Surrogate-model predictions

Pm-3m FeNi3(100) on P42/mnm RuO2(100) by ML-estimated r²SCAN+rVV10 -> work of separation 3.3 J/m²
P6/mmm MgB2(10-11) on Fd-3m LiGa(111) by ML-estimated r²SCAN+rVV10 -> work of separation 1.4 J/m²
hexagonal Nb$_{2}$AlC(0001) covered by cubic V$_{3}$Si(111) by ML-estimated r²SCAN+rVV10 -> work of separation 4.4 J/m²
cubic GaSb(100) covered by rhombohedral Ni$_{3}$S$_{2}$(10-11) by ML-estimated r²SCAN+rVV10 (remark: this method failed a lab check: work of separation) -> work of separation 1 J/m²
rhombohedral AgScO$_{2}$(11-20) covered by hexagonal GaN(10-10) by ML-estimated r²SCAN+rVV10 -> work of separation 2 J/m²
cubic La$_{2}$Hf$_{2}$O$_{7}$(110) covered by half-Heusler ZrCoBi(110) by ML-estimated r²SCAN+rVV10 -> work of separation 0.9 J/m²
trigonal Ta$_{2}$C(0001) covered by orthorhombic TaNi$_{3}$(010) by ML-estimated r²SCAN+rVV10 -> work of separation 5.6 J/m²
cubic Ir(111) covered by tetragonal Mo$_{5}$Ge$_{3}$(101) by ML-estimated r²SCAN+rVV10 -> work of separation 4.6 J/m²
trigonal La$_{2}$O$_{3}$(01-11) covered by rhombohedral KDyS$_{2}$(0001) by ML-estimated r²SCAN+rVV10 -> work of separation 0.4 J/m²
L12-ordered CuAu$_{3}$(111) covered by orthorhombic CrB(021) by ML-estimated r²SCAN+rVV10 -> work of separation 3.8 J/m²
tetragonal NdOBr(001) covered by CrB-type NiB(111) by ML-estimated r²SCAN+rVV10 (remark: this method failed a lab check: work of separation) -> work of separation 0.3 J/m²
Os(0001)/Nb-terminated Nb$_{2}$AlC(0001) by ML-estimated r²SCAN+rVV10 (remark: this method has passed no lab check, and failed one on pairs that react) -> work of separation 6 J/m²
RuAl(110) on NiGe(111) (MnP structure) by ML-estimated r²SCAN+rVV10 (remark: this method has passed no lab check, and failed one on pairs that react) -> work of separation 3.7 J/m²
R-3m Ba3Nb2O8(0001) on P63/mmc K3Sb(0001) by ML-estimated r²SCAN+rVV10 -> work of separation 0.9 J/m²
rhombohedral BaNiF$_{6}$(10-10) covered by orthorhombic CaSO$_{4}$(010) by ML-estimated r²SCAN+rVV10 -> work of separation 0.6 J/m²
cubic Na$_{2}$S(111) covered by tetragonal TeO$_{2}$(100) by ML-estimated r²SCAN+rVV10 -> work of separation 0.9 J/m²
orthorhombic GdScO$_{3}$(110) covered by tetragonal Sn(100) by ML-estimated r²SCAN+rVV10 (remark: this method failed a lab check: work of separation) -> work of separation 0.6 J/m²
orthorhombic Sc$_{2}$Se$_{3}$(001) covered by orthorhombic AuSn$_{4}$(110) by ML-estimated r²SCAN+rVV10 (remark: this method failed a lab check: work of separation) -> work of separation 0.6 J/m²
body-centered cubic Mo(110) covered by cubic Fe(110) by ML-estimated r²SCAN+rVV10 -> work of separation 5.1 J/m²
tetragonal Hf$_{3}$Si$_{2}$(111) covered by hexagonal Cd(0001) by ML-estimated r²SCAN+rVV10 -> work of separation 2.1 J/m²
tetragonal CdAs$_{2}$(100) covered by ζ-Fe2N-type W$_{2}$C(010) by ML-estimated r²SCAN+rVV10 (remark: this method failed a lab check: work of separation) -> work of separation 2.3 J/m²
CaF2-type NiSi$_{2}$(110) covered by hexagonal Ho(0001) by ML-estimated r²SCAN+rVV10 -> work of separation 3.5 J/m²
orthorhombic Pd$_{3}$B(001) covered by hexagonal Ti$_{2}$AlC(0001) by ML-estimated r²SCAN+rVV10 -> work of separation 4.4 J/m²
P4/nmm LaSF(101) on Fm-3m AgBr(110) by ML-estimated r²SCAN+rVV10 -> work of separation 0.9 J/m²